Properties predicted by machine learning for materials that may not exist (not calculations):

| crystal | symmetry | case | theory | remark | result |
|---|---|---|---|---|---|
| monoclinic Ca$_3$SeO$_6$ | P2$_1$/c | calcium interstitial, in the growth that favours it most | ML-r²SCAN with HSE06 band edges | further charges may be stable | formation energy with the Fermi level at midgap 5.0 eV |
| triclinic Cs$_2$Y$_2$Ge$_3$O$_{10}$ | P$\bar{1}$ | (0 0 1) surface plane | ML-r²SCAN+U+rVV10 | - | VBM depth below vacuum 4.7 eV |
| orthorhombic Rb$_2$LiVO$_4$ | Fddd | - | ML-HSE | - | clamped-ion dielectric permittivity ε(∞) 2.6 |
| 1L BiOBr/1T-TaSe$_2$ | - | - | ML-r²SCAN+rVV10 | - | W$_{ad}$ (unrelaxed) 0.2 J m-2 |